Neural-network predictions for real and hypothetical materials (not calculations).

[ML-r2SCAN+rVV10] Si0.71P0.23Y0.06O2.085 glass (remark: a learned potential made the glass): energy of formation ΔE_f = -2.85 eV atom⁻¹
[ML-r²SCAN] Zr0.43B0.57 glass (remark: a learned potential made the glass): energy of formation ΔE_f = -0.52 eV atom⁻¹
[ML-r2SCAN+rVV10] amorphous Al49Si28P23 oxynitride with 12% N (remark: a learned potential made the glass): energy of formation ΔE_f = -2.70 eV atom⁻¹
[ML-r2SCAN+rVV10] Ge0.03Sb0.39Se0.58 glass (remark: a learned potential made the glass): energy of formation ΔE_f = -0.17 eV atom⁻¹
[ML-r2SCAN+rVV10] amorphous Nb49Ti40Hf11 oxide (remark: a learned potential made the glass): energy of formation ΔE_f = -3.11 eV atom⁻¹
[ML-r2SCAN+rVV10] amorphous Ge26In17Mg57 (remark: a learned potential made the glass): energy of formation ΔE_f = -0.03 eV atom⁻¹
[ML-r2SCAN+rVV10] Hf0.86Ge0.14O2 glass (remark: a learned potential made the glass): energy of formation ΔE_f = -3.45 eV atom⁻¹
[ML-r2SCAN+rVV10] amorphous Al22Sn5Se73 (remark: a learned potential made the glass): energy of formation ΔE_f = -0.46 eV atom⁻¹
[ML-r2SCAN+rVV10] Sn0.56Mg0.26W0.1Ga0.08O1.8 glass (remark: a learned potential made the glass): energy of formation ΔE_f = -2.08 eV atom⁻¹
[ML-r2SCAN+rVV10] ZrBOxNy glass (Zr:B = 93:7, O:N = 84:16) (remark: a learned potential made the glass): energy of formation ΔE_f = -3.25 eV atom⁻¹
[ML-r2SCAN+rVV10] Si0.64Ba0.23Al0.08Zr0.05O1.73 glass (remark: a learned potential made the glass): energy of formation ΔE_f = -3.14 eV atom⁻¹
[ML-r2SCAN+rVV10] Mo0.08B0.27N0.22H0.43 glass (1.964 g/cc) (remark: a learned potential made the glass): energy of formation ΔE_f = -0.44 eV atom⁻¹
[ML-r2SCAN+rVV10] HfAlZrOxNy glass (Hf:Al:Zr = 49:29:22, O:N = 95:5) (remark: a learned potential made the glass): energy of formation ΔE_f = -3.47 eV atom⁻¹
[ML-r2SCAN+rVV10] Ba0.58Si0.29Ge0.08B0.05O1.395 glass (remark: a learned potential made the glass): energy of formation ΔE_f = -3.04 eV atom⁻¹
[ML-r2SCAN+rVV10] SiBOxNy glass (Si:B = 86:14, O:N = 56:44) (remark: a learned potential made the glass): energy of formation ΔE_f = -1.97 eV atom⁻¹
[ML-r²SCAN] glassy Fe0.64Ta0.06Y0.05P0.25 (remark: a learned potential made the glass): energy of formation ΔE_f = -0.26 eV atom⁻¹
[ML-r2SCAN+rVV10] Y0.64Hf0.27Zr0.09O1.68 glass (remark: a learned potential made the glass): energy of formation ΔE_f = -3.77 eV atom⁻¹
[ML-r2SCAN+rVV10] amorphous Sn58Al37Co5 oxynitride with 40% N (remark: a learned potential made the glass): energy of formation ΔE_f = -1.57 eV atom⁻¹
[ML-r2SCAN+rVV10] Ge0.37Te0.22Se0.11S0.3 glass (remark: a learned potential made the glass): energy of formation ΔE_f = -0.13 eV atom⁻¹
[ML-r²SCAN] glassy Co0.56Fe0.31Si0.13 (remark: a learned potential made the glass): energy of formation ΔE_f = -0.04 eV atom⁻¹
[ML-r²SCAN] B–P glass (30 at.% B and 70 at.% P) (remark: a learned potential made the glass): energy of formation ΔE_f = -0.10 eV atom⁻¹
[ML-r2SCAN+rVV10] amorphous In48Si25Sn23Mo4 oxide (remark: a learned potential made the glass): energy of formation ΔE_f = -2.11 eV atom⁻¹
[ML-r2SCAN+rVV10] amorphous Si98Al2 oxynitride with 5% N (remark: a learned potential made the glass): energy of formation ΔE_f = -2.85 eV atom⁻¹
[ML-r2SCAN+rVV10] AlSiBZrOxNy glass (Al:Si:B:Zr = 78:9:7:6, O:N = 94:6) (remark: a learned potential made the glass): energy of formation ΔE_f = -3.05 eV atom⁻¹
[ML-r²SCAN] amorphous Fe78Si15B5Hf2 (remark: a learned potential made the glass): energy of formation ΔE_f = -0.03 eV atom⁻¹
[ML-r2SCAN+rVV10] SiWCaOxNy glass (Si:W:Ca = 61:31:8, O:N = 81:19) (remark: a learned potential made the glass): energy of formation ΔE_f = -2.38 eV atom⁻¹
[ML-r2SCAN+rVV10] glassy Ni0.89As0.11 (remark: a learned potential made the glass): energy of formation ΔE_f = 0.02 eV atom⁻¹
[ML-r2SCAN+rVV10] Ta0.53Nb0.41W0.06O2.53 glass (remark: a learned potential made the glass): energy of formation ΔE_f = -2.90 eV atom⁻¹
[ML-r2SCAN+rVV10] Al0.35Te0.18S0.47 glass (remark: a learned potential made the glass): energy of formation ΔE_f = -0.86 eV atom⁻¹
[ML-r2SCAN+rVV10] Ni0.33Sb0.3S0.37 glass (remark: a learned potential made the glass): energy of formation ΔE_f = -0.21 eV atom⁻¹
[ML-r2SCAN+rVV10] amorphous Zr83Y17 oxynitride with 65% N (remark: a learned potential made the glass): energy of formation ΔE_f = -2.37 eV atom⁻¹
[ML-r²SCAN] glassy Fe0.47Co0.23Ta0.07B0.23 (remark: a learned potential made the glass): energy of formation ΔE_f = -0.01 eV atom⁻¹